Estimates from a network trained on simulations for known or invented materials (not first-principles results)

AlAsP (P fraction 0.5)/In₀.₁₂₅Ga₀.₈₇₅As₀.₆₂₅P₀.₃₇₅ heterojunction, (110) orientation, at the in-plane lattice constant of GaAs / ML-HSE06 + spin-orbit coupling (remark: this method failed a lab check) / conduction-band offset (In₀.₁₂₅Ga₀.₈₇₅As₀.₆₂₅P₀.₃₇₅ minus AlAs₀.₅P₀.₅) 0.1 eV
InAs/In0.9375Ga0.0625P on InAs(110) / ML-HSE06 + spin-orbit coupling (remark: this method failed a lab check) / conduction-band offset (In₀.₉₃₇₅Ga₀.₀₆₂₅P minus InAs) 0.3 eV
In₀.₁₈₇₅Al₀.₀₆₂₅Ga₀.₇₅As/AlAsP (P fraction 0.5625) heterojunction, (001) orientation, at the in-plane lattice constant of GaAs / ML-HSE06 + spin-orbit coupling (remark: this method failed a lab check) / conduction-band offset (AlAs₀.₄₃₇₅P₀.₅₆₂₅ minus In₀.₁₈₇₅Al₀.₀₆₂₅Ga₀.₇₅As) 0.0 eV
In0.5625Al0.1875Ga0.25As/Zn0.0625Mg0.9375Se on InP(001) / ML-HSE06 + spin-orbit coupling (remark: this method failed a lab check) / conduction-band offset (Zn₀.₀₆₂₅Mg₀.₉₃₇₅Se minus In₀.₅₆₂₅Al₀.₁₈₇₅Ga₀.₂₅As) 0.8 eV
AlGaAs (Al fraction 0.0625)/aluminum antimonide heterojunction, (001) orientation, at the in-plane lattice constant of Al₀.₅₆₂₅Ga₀.₄₃₇₅As / ML-HSE06 + spin-orbit coupling (remark: this method failed a lab check) / conduction-band offset (AlSb minus Al₀.₀₆₂₅Ga₀.₉₃₇₅As) 0.0 eV
AlAsSb (Sb fraction 0.4375)/germanium heterojunction, (001) orientation, at the in-plane lattice constant of Si₀.₅₉₃₇₅Ge₀.₄₀₆₂₅ / ML-HSE06 + spin-orbit coupling (remark: this method failed a lab check) / conduction-band offset (Ge minus AlAs₀.₅₆₂₅Sb₀.₄₃₇₅) 0.3 eV
In0.4375Ga0.5625As/AlAs0.5625Sb0.4375 on InAs(001) / ML-HSE06 + spin-orbit coupling (remark: this method failed a lab check) / conduction-band offset (AlAs₀.₅₆₂₅Sb₀.₄₃₇₅ minus In₀.₄₃₇₅Ga₀.₅₆₂₅As) 0.9 eV
In₀.₆₂₅Al₀.₂₅Ga₀.₁₂₅As/In₀.₅₆₂₅Al₀.₄₃₇₅As₀.₃₇₅Sb₀.₆₂₅ heterojunction, (001) orientation, at the in-plane lattice constant of AlAs₀.₅₅Sb₀.₄₅ / ML-HSE06 + spin-orbit coupling (remark: this method failed a lab check) / conduction-band offset (In₀.₅₆₂₅Al₀.₄₃₇₅As₀.₃₇₅Sb₀.₆₂₅ minus In₀.₆₂₅Al₀.₂₅Ga₀.₁₂₅As) 0.6 eV
Si0.9375Sn0.0625/Si0.6875Ge0.3125 on Ge(110) / ML-HSE06 + spin-orbit coupling (remark: this method failed a lab check) / conduction-band offset (Si₀.₆₈₇₅Ge₀.₃₁₂₅ minus Si₀.₉₃₇₅Sn₀.₀₆₂₅) 0.1 eV
GaAsSb (Sb fraction 0.0625)/germanium heterojunction, (001) orientation, at the in-plane lattice constant of Si₀.₃₇₅Ge₀.₆₂₅ / ML-HSE06 + spin-orbit coupling (remark: this method failed a lab check) / conduction-band offset (Ge minus GaAs₀.₉₃₇₅Sb₀.₀₆₂₅) 0.1 eV
In₀.₄₃₇₅Al₀.₅₆₂₅As₀.₂₅P₀.₇₅/In₀.₂₅Al₀.₆₂₅Ga₀.₁₂₅P heterojunction, (110) orientation, at the in-plane lattice constant of Zn₀.₈₁₂₅Mg₀.₁₈₇₅Se / ML-HSE06 + spin-orbit coupling (remark: this method failed a lab check) / conduction-band offset (In₀.₂₅Al₀.₆₂₅Ga₀.₁₂₅P minus In₀.₄₃₇₅Al₀.₅₆₂₅As₀.₂₅P₀.₇₅) -0.1 eV
InGaAs (In fraction 0.3125)/GaPSb (Sb fraction 0.375) heterojunction, (001) orientation, at the in-plane lattice constant of In₀.₁₈₇₅Al₀.₈₁₂₅As / ML-HSE06 + spin-orbit coupling (remark: this method failed a lab check) / conduction-band offset (GaP₀.₆₂₅Sb₀.₃₇₅ minus In₀.₃₁₂₅Ga₀.₆₈₇₅As) 0.7 eV
In0.625Al0.1875Ga0.1875As/Ge0.9375Sn0.0625 on Ge(110) / ML-HSE06 + spin-orbit coupling (remark: this method failed a lab check) / conduction-band offset (Ge₀.₉₃₇₅Sn₀.₀₆₂₅ minus In₀.₆₂₅Al₀.₁₈₇₅Ga₀.₁₈₇₅As) 0.1 eV
InGaSb (In fraction 0.125)/gallium antimonide heterojunction, (001) orientation, at the in-plane lattice constant of InP / ML-HSE06 + spin-orbit coupling (remark: this method failed a lab check) / conduction-band offset (GaSb minus In₀.₁₂₅Ga₀.₈₇₅Sb) 0.1 eV
Al0.5625Ga0.4375As0.9375Sb0.0625/In0.1875Al0.8125As0.8125Sb0.1875 on GaAs(001) / ML-HSE06 + spin-orbit coupling (remark: this method failed a lab check) / conduction-band offset (In₀.₁₈₇₅Al₀.₈₁₂₅As₀.₈₁₂₅Sb₀.₁₈₇₅ minus Al₀.₅₆₂₅Ga₀.₄₃₇₅As₀.₉₃₇₅Sb₀.₀₆₂₅) -0.2 eV
In₀.₄₃₇₅Ga₀.₅₆₂₅As₀.₆₂₅P₀.₃₇₅/GaAsP (P fraction 0.5) heterojunction, (001) orientation, at the in-plane lattice constant of InP / ML-HSE06 + spin-orbit coupling (remark: this method failed a lab check) / conduction-band offset (GaAs₀.₅P₀.₅ minus In₀.₄₃₇₅Ga₀.₅₆₂₅As₀.₆₂₅P₀.₃₇₅) 0.3 eV
ZnSe/In0.5625Ga0.4375As on InAs(110) / ML-HSE06 + spin-orbit coupling (remark: this method failed a lab check) / conduction-band offset (In₀.₅₆₂₅Ga₀.₄₃₇₅As minus ZnSe) -0.5 eV
InAs/Hg0.4375Zn0.25Mg0.3125Se on GaSb(001) / ML-HSE06 + spin-orbit coupling (remark: this method failed a lab check) / conduction-band offset (Hg₀.₄₃₇₅Zn₀.₂₅Mg₀.₃₁₂₅Se minus InAs) 0.2 eV
In₀.₈₁₂₅Al₀.₁₂₅Ga₀.₀₆₂₅As/Zn₀.₇₅Mg₀.₂₅S₀.₃₁₂₅Te₀.₆₈₇₅ heterojunction, (001) orientation, at the in-plane lattice constant of InAs / ML-HSE06 + spin-orbit coupling (remark: this method failed a lab check) / conduction-band offset (Zn₀.₇₅Mg₀.₂₅S₀.₃₁₂₅Te₀.₆₈₇₅ minus In₀.₈₁₂₅Al₀.₁₂₅Ga₀.₀₆₂₅As) 1.0 eV
AlGaSb (Al fraction 0.5)/InGaP (In fraction 0.9375) heterojunction, (001) orientation, at the in-plane lattice constant of InP / ML-HSE06 + spin-orbit coupling (remark: this method failed a lab check) / conduction-band offset (In₀.₉₃₇₅Ga₀.₀₆₂₅P minus Al₀.₅Ga₀.₅Sb) -0.6 eV
In₀.₂₅Ga₀.₇₅As₀.₈₁₂₅Sb₀.₁₈₇₅/Al₀.₈₇₅Ga₀.₁₂₅P₀.₅₆₂₅Sb₀.₄₃₇₅ heterojunction, (110) orientation, at the in-plane lattice constant of MgS / ML-HSE06 + spin-orbit coupling (remark: this method failed a lab check) / conduction-band offset (Al₀.₈₇₅Ga₀.₁₂₅P₀.₅₆₂₅Sb₀.₄₃₇₅ minus In₀.₂₅Ga₀.₇₅As₀.₈₁₂₅Sb₀.₁₈₇₅) 0.0 eV
aluminum arsenide/InAlP (In fraction 0.1875) heterojunction, (110) orientation, at the in-plane lattice constant of GaAs / ML-HSE06 + spin-orbit coupling (remark: this method failed a lab check) / conduction-band offset (In₀.₁₈₇₅Al₀.₈₁₂₅P minus AlAs) -0.1 eV
indium arsenide/In₀.₄₃₇₅Al₀.₅₆₂₅As₀.₈₇₅Sb₀.₁₂₅ heterojunction, (001) orientation, at the in-plane lattice constant of InAs / ML-HSE06 + spin-orbit coupling (remark: this method failed a lab check) / conduction-band offset (In₀.₄₃₇₅Al₀.₅₆₂₅As₀.₈₇₅Sb₀.₁₂₅ minus InAs) 0.7 eV
AlAs0.625Sb0.375/In0.875Al0.125As0.25P0.75 on InP(001) / ML-HSE06 + spin-orbit coupling (remark: this method failed a lab check) / conduction-band offset (In₀.₈₇₅Al₀.₁₂₅As₀.₂₅P₀.₇₅ minus AlAs₀.₆₂₅Sb₀.₃₇₅) -0.5 eV